Neural-network predictions (not calculations).

We ran ML-DFT-r2SCAN on orthorhombic Ca7LaZn4Rh8 (space group Pmm2, no. 25) and found that its reflectance at 650 nm is 56.1 %.